Rough figures, taken from calculations and perturbed at random.

Note that the approximate r2SCAN with HSE06 band edges hole barrier for ScSi on AlAs(001) (remark: this method failed a lab check: a barrier's change between two contacts on one III–V crystal; this method failed a lab check: a barrier's change between two nitrides or other such compounds on Si or Ge) is about 1.63 eV.
Applied to Nb3B2(100) on a ZnSnSb2(100) substrate (remark: this method failed a lab check: a barrier's change between two metals on one substrate), approximate r2SCAN+rVV10 with HSE06 band edges gives the hole barrier as 0.2 eV.
Approximate r2SCAN+rVV10 with HSE06 band edges hole barrier for Mo3Ge(111) on a HfS2(0001) substrate (remark: this method failed a lab check: a barrier's change between two metals on one substrate): 1.36 eV.
Based on approximate r2SCAN with HSE06 band edges, the hole barrier for crystalline MoOs in contact with a-ZrO2, with 2 O/nm² at the interface (remark: a learned potential made the glass; doubtful) is estimated at 3.29 eV.
Our approximate r2SCAN with HSE06 band edges estimate of the hole barrier for a NbPtSi contact on AlN(0001) (remark: this method failed its lab check) is about 2.62 eV.
As for NiSi(111) on a SiSe2(100) substrate (remark: this method failed a lab check: a barrier's change between two metals on one substrate), the hole barrier with approximate r2SCAN+rVV10 with HSE06 band edges comes out at about 1.85 eV.
What does approximate r2SCAN+rVV10 with HSE06 band edges give for the hole barrier of C2/m NbTe2(20-1) on F-43m ZnS(100) (remark: this method failed a lab check: a barrier's change between two metals on one substrate)? about 0.52 eV.
Turning to a VN contact on ZnSe(110) (remark: this method failed a lab check: a barrier's change between two contacts on one III–V crystal; this method failed a lab check: a barrier's change between two nitrides or other such compounds on Si or Ge), the approximate r2SCAN with HSE06 band edges hole barrier amounts to about 0.35 eV.
In the approximate r2SCAN+rVV10 with HSE06 band edges description of P4/mmm TiAl(110) on P-4m2 HgCdTe2(001) [zincblende (100)] (remark: this method failed a lab check: a barrier's change between two metals on one substrate), the hole barrier is about 0.92 eV.
Evaluating the hole barrier for Pnma ZrPtGe(001) on R-3m TlErS2(0001) (remark: this method failed a lab check: a barrier's change between two metals on one substrate; 4f levels left out) with approximate r2SCAN+rVV10 with HSE06 band edges gives 1.14 eV.
The approximate r2SCAN with HSE06 band edges data give the hole barrier for a EuSi2 contact on β-Ga2O3(100) (remark: this method failed its lab check) as about 4.55 eV.
Approximate r2SCAN with HSE06 band edges predicts the hole barrier for Al3Re in contact with a-HfSiO4 (remark: a learned potential made the glass; doubtful) to be 4.8 eV.
Question: For TmIn3(110) on an AgInTe2(110) substrate (remark: this method failed a lab check: a barrier's change between two metals on one substrate; 4f levels left out), what is the hole barrier in approximate r2SCAN+rVV10 with HSE06 band edges? Answer: 0.38 eV.
Checked the approximate r2SCAN+rVV10 with HSE06 band edges hole barrier for I4/mcm Hf2Si(101) on P42/nmc HfO2(001) (remark: this method failed a lab check: a barrier's change between two metals on one substrate) and got 4.26 eV.
The approximate r2SCAN with hybrid band edges number for the hole barrier of amorphous BaTiO3 on 4H-SiC (remark: a learned potential made the glass) is 2.02 eV.
With the approximate r2SCAN+rVV10 with HSE06 band edges functional, the hole barrier for Ru5Si3(010) on a LaOCl(001) substrate (remark: this method failed a lab check: a barrier's change between two metals on one substrate) works out to 3.8 eV.
The approximate r2SCAN with HSE06 band edges number for the hole barrier of a TiAl2 contact on AlGaAs2(110) (remark: this method failed its lab check) is about 1.16 eV.
The predicted hole barrier for the a-Ho0.9Ca0.1O1.45/GaN insulator-semiconductor interface (remark: a learned potential made the glass; 4f levels left out), using approximate r2SCAN with hybrid band edges, is about 0.65 eV.
